{"formula": "RbCr3S3(10-11) slab", "sg": "P63/m, hexagonal", "case": "from the bulk band edges", "xc": "ML-HSE", "ionisation energy [eV]": 4.60}
{"formula": "NaN15(0 0 1) slab", "sg": "P-1, triclinic", "case": "from the bulk band edges", "xc": "ML-HSE", "ionisation energy [eV]": 7.90}
{"formula": "Au2SiS3(3 1 1) slab", "sg": "C222, orthorhombic", "case": "from the bulk band edges", "xc": "ML-r2SCAN+rVV10", "ionisation energy [eV]": 6.08}
{"formula": "Sr3Ga4O9(-1 1 1) slab", "sg": "P-1, triclinic", "case": "from the bulk band edges", "xc": "ML-r²SCAN", "ionisation energy [eV]": 6.09}